According to ML-HSE06, the (010) surface of Sc2Ge2O7 (scandium digermanate) (P-1, No. 2) (from the bulk band edges) has a conduction band minimum below the vacuum level of 2.69 eV. According to ML-HSE06, the SnP4Te2 (001) surface (Pnma, No. 62) (from the bulk band edges) has a conduction band minimum below the vacuum level of 4.13 eV.